Estimates, from a fitted model

# ML-estimated electrical resistivity [μΩ cm]; ML-estimated Debye temperature θ_D [K]; ML-estimated formation enthalpy [eV per atom]
ScInRu: 51 293 -0.54
Sm3Sc4Pd2: 150 198 -0.48
GaPd3: 20 304 -0.51
Os0.98Ir0.02: 9 470 -0.03
Rh2As: 20 334 -0.47
Pnma V3Si2: 110 642 -0.60
CeAgSi3: 68 340 -0.46
YAl4: 30 397 -0.36
TmNi2B2N: 49 416 -0.79
LuIr2B2C: 54 296 -0.55
As12Os4Pb: 502 332 -0.24
Ni4Dy3Ge6: 59 328 -0.72
Ni3Sn2Se2: 46 254 -0.35
Immm NbCoSi2: 64 558 -0.62
V8Cu: 48 411 -0.03
NbSnAs: 240 320 -0.45
Nb0.9Zr0.1C0.964: 54 769 -0.75
W0.41Mo0.59C: 19 714 -0.22
AuRu: 19 278 0.27
SnRu: 80 301 -0.19
PrMn2As2: 290 273 -0.9
Lu4Os2O: 130 223 -1.1
Er2Cd17: 22 214 -0.18
NaMn2Ge2: 230 300 -0.19
DyMn4Mo2Ge6: 140 474 -0.32
YSb2: 80 237 -0.9
Nb9Ge4P6: 80 455 -0.8
Ta2Te: 230 207 -0.26
Nb0.5Hf0.5C0.964: 48 642 -1.0
Nb3O: 62 397 -1.1